Surrogate-model predictions (not calculations)

## FeTl3S4I4O28 (space group P-1)
ML-r2SCAN+rVV10 results
estimated lowest direct bandgap: 2.24 eV

## BiGaB2O6 (space group C2)
ML-r2SCAN0 results
estimated lowest direct bandgap: 6.95 eV

## Co6Ba3K3P6O26 (space group P-1)
ML-r2SCAN+U results
estimated lowest direct bandgap: 3.20 eV

## RuCsO4 (space group I41/a)
ML-HSE06 results
estimated lowest direct bandgap: 1.77 eV

## C14H24Cu2 (space group C2/m)
ML-HSE06 results
estimated lowest direct bandgap: 4.31 eV

## Al10Zn5Ge5As4P16 (space group I-4)
ML-r2SCAN results
estimated lowest direct bandgap: 1.67 eV

## La5PbRbO10 (space group P21/c)
ML-HSE06 results
estimated lowest direct bandgap: 3.46 eV

## TiScSbO6 (space group R3m)
ML-r2SCAN+rVV10 results
estimated lowest direct bandgap: 2.88 eV

## La2Te2S (space group Cmc21)
ML-r2SCAN+rVV10 results
estimated lowest direct bandgap: 1.40 eV

## ordered Cs0.5K0.5Br (space group R-3m)
ML-HSE06 results
estimated lowest direct bandgap: 5.57 eV

## C2H9N4O5P (space group P-1)
ML-HSE06 results
estimated lowest direct bandgap: 6.36 eV

## CsCu3S2 (space group P-3m1)
ML-r2SCAN+rVV10 results
estimated lowest direct bandgap: 1.92 eV